Estimates, from a fitted model

compound | ML-estimated thermal conductivity λ [W/(m K)]
Cr$_{1.34}$CuSn$_{0.66}$S$_4$: 1.4
CrSnTe3: 1.2
AuNiSb: 30
Pb$_2$Re$_3$O$_8$: 3.8
Na$_2$ZrTeO$_6$: 3.7
Er$_2$Pd$_2$O$_7$: 4.8
Mg8Sn3Si: 3.8
CoN$_4$: 10
Al$_{0.77}$B$_{0.23}$N: 16
Zr$_{0.79}$CoTi$_{0.21}$Sb: 12
Ba$_9$Ge$_4$P$_2$O$_{21}$: 1.6
Sr$_4$Os$_3$O$_{10}$: 5.0
Cs$_3$Si$_2$B: 0.77
V$_2$PdS$_6$: 13
Cs$_3$CuCl$_5$: 0.67
Cr$_4$Re$_3$O$_{12}$: 9